Surrogate-model predictions

When the orthorhombic V3B4(001)/α-Pt2Si(101) interface is calculated with ML-estimated r²SCAN+rVV10, the ideal work of separation is 3.9 J/m^2.
We ran ML-estimated r²SCAN+rVV10 on Pm-3m YbIn(111) on Pm-3m HoMg(110) and found that its ideal work of separation is 2 J/m^2.
When the rhombohedral RbDyS2(0001)/trigonal InSiTe3(0001) interface is calculated with ML-estimated r²SCAN+rVV10, the ideal work of separation is 0.3 J/m^2.
When the hexagonal TaB2(0001)/orthorhombic Cu3Ge(001) interface is calculated with ML-estimated r²SCAN+rVV10, the ideal work of separation is 4 J/m^2.
When Fd-3m YIr2(111) on Pa-3 MgSe2(100) is calculated with ML-estimated r²SCAN+rVV10 (remark: this method failed a lab check: work of separation), the ideal work of separation is 3.2 J/m^2.
We ran ML-estimated r²SCAN+rVV10 on Li(110) on WO2(100) (tugarinovite structure) (remark: this method has passed no lab check, and failed one on pairs that react) and found that its ideal work of separation is 1.9 J/m^2.
We ran ML-estimated r²SCAN+rVV10 on the tetragonal InGaSb2(112) [zincblende (110)]/tetragonal ZrO2(100) interface and found that its ideal work of separation is 0.7 J/m^2.
When the trigonal Ag2F(01-11)/orthorhombic FeAl3Si2(001) interface is calculated with ML-estimated r²SCAN+rVV10, the ideal work of separation is 2.5 J/m^2.
We ran ML-estimated r²SCAN+rVV10 on the tetragonal Bi2O2Se(103)/half-Heusler LiAlGe(110) interface and found that its ideal work of separation is 1.4 J/m^2.
We ran ML-estimated r²SCAN+rVV10 on Pm-3m MgAu(111) on I4/m Ti4O5(100) and found that its ideal work of separation is 2 J/m^2.
We ran ML-estimated r²SCAN+rVV10 on the cubic GaSb(110)/cubic InP(100) interface and found that its ideal work of separation is 1.1 J/m^2.
We ran ML-estimated r²SCAN+rVV10 on the Sc(0001)/Si-terminated W5Si3(110) interface (remark: this method has passed no lab check, and failed one on pairs that react) and found that its ideal work of separation is 3.6 J/m^2.
When P63/mcm Zr5Al3C(10-10) on Fm-3m RbF(100) is calculated with ML-estimated r²SCAN+rVV10 (remark: this method failed a lab check: work of separation), the ideal work of separation is 0.6 J/m^2.
We ran ML-estimated r²SCAN+rVV10 on C2/c Y2SiO5(10-1) on Fm-3m BaS(100) and found that its ideal work of separation is 1.2 J/m^2.
We ran ML-estimated r²SCAN+rVV10 on the orthorhombic Ni3B(001)/hexagonal Pd2Si(10-10) interface and found that its ideal work of separation is 3.8 J/m^2.
When the orthorhombic AlGaN2(010) [wurtzite (10-10)]/orthorhombic Ag2SeO4(001) interface is calculated with ML-estimated r²SCAN+rVV10, the ideal work of separation is 1.6 J/m^2.